crystal  space group  theory  remark  highest Γ-point phonon frequency [1/cm]
K10Ti3Mn2Sb10S30  Cc, #9  ML-r²SCAN+rVV10  without LO-TO splitting  400
Ni4Th3  C2/c, #15  ML-DFT (r2SCAN)  without LO-TO splitting  188
SrNb2O6  C2221, #20  ML-r²SCANh  without LO-TO splitting  913
BaTi2SnO6  R3m, #160  ML-r²SCANh  without LO-TO splitting  804
Ac9Gd20Y3O48  C2/c, #15  ML-DFT (r2SCAN)  without LO-TO splitting  583
Ra2GaSbS5  Pnma  ML-r²SCAN+rVV10  without LO-TO splitting  389
Sr2ZrO2S2  I4/mmm, #139  ML-r²SCAN+rVV10  without LO-TO splitting  565
SbPO3  P21/c, #14  ML-r²SCAN+rVV10  without LO-TO splitting  1100
Zr2Ta3N5  Fm-3m, #225  ML-DFT (r2SCAN)  without LO-TO splitting  589
Li2(NH3)Te  C2/m, #12  ML-DFT (r2SCAN)  without LO-TO splitting  3448
Hf3AlC  Cmcm  ML-DFT (r2SCAN)  without LO-TO splitting  589
UIOs3  C2/m, #12  ML-r²SCAN+rVV10  without LO-TO splitting  235
ordered Ba0.5Sr0.5TeO3  P-1, #2  ML-DFT (r2SCAN)  without LO-TO splitting  790
Zn4BeSe5  R3m, #160  ML-r²SCAN+rVV10  without LO-TO splitting  506
RaSn2O3  C2  ML-DFT (r2SCAN)  without LO-TO splitting  633
LaYGa2O6  I41, #80  ML-DFT (r2SCAN)  without LO-TO splitting  701
CaAgAsO4  Cmcm  ML-DFT (r2SCAN)  without LO-TO splitting  839
ordered K1.5Na0.5TiF5  P63mc, #186  ML-DFT (r2SCAN)  without LO-TO splitting  594
KLi3Te2  C2/m  ML-DFT (r2SCAN)  without LO-TO splitting  367
AgLuS2  R-3m, #166  ML-DFT (r2SCAN)  without LO-TO splitting  317
Ba3Co(CN)3  P63/m, #176  ML-DFT (r2SCAN)  without LO-TO splitting  1756
Sn7TaO16  C2, #5  ML-DFT (r2SCAN)  without LO-TO splitting  762
Li2BaSnS4  I-42m, #121  ML-DFT (r2SCAN)  without LO-TO splitting  377
CsW2O6F  C2, #5  ML-r²SCAN+rVV10  without LO-TO splitting  1013
V9Ni2C7  P-1  ML-DFT (r2SCAN)  without LO-TO splitting  761
C4H12CuN2O4  P21/c, #14  ML-r²SCAN+rVV10  without LO-TO splitting  3537
SrSc3Si4Pd8  P31m  ML-DFT (r2SCAN)  without LO-TO splitting  348
Sr2PdHfO6  P21/c, #14  ML-DFT (r2SCAN)  without LO-TO splitting  784
Na3TaF8  C2/c, #15  ML-DFT (r2SCAN)  without LO-TO splitting  639
LaNaS2  C2, #5  ML-r²SCAN+rVV10  without LO-TO splitting  261
KTi3NbO9  P-6c2  ML-DFT (r2SCAN)  without LO-TO splitting  901
FrAlMo2O8  P2/c, #13  ML-DFT (r2SCAN)  without LO-TO splitting  1004